Learned estimates of DFT results for materials that may not exist (not first-principles results).

When Ni2CoYC [P-3m1, trigonal] is calculated with ML-DFT-r2SCAN, the electron spin polarisation at ε_F is -9 %.

We ran ML-DFT-r2SCAN on NbGaFeNiGeRu [R-3m, rhombohedral] and found that its mean acoustic wave velocity is 3.3 km/s.

When lanthanum orthoborate [P-1, triclinic] is calculated with ML-GW (G0W0@r2SCAN), the estimated lowest direct bandgap is 7.9 eV.

When the NbAs2(20-1) (C2/m)/BaAu2P4(011) (Fddd) interface is calculated with ML-r2SCAN+rVV10, the shortest film–substrate distance is 2.3 angstrom.